Values estimated by a neural network (not simulated directly):

[ML-DFT (r2SCAN)] (0001)-oriented intermetallic MgHf₃Ni₈ surface in R3m: r²SCAN adsorption energy of C = 2.1 eV
[ML-r2SCAN+U] NaMn2H2Si3BO11 in P-1: electron band mass = 0.5 m_e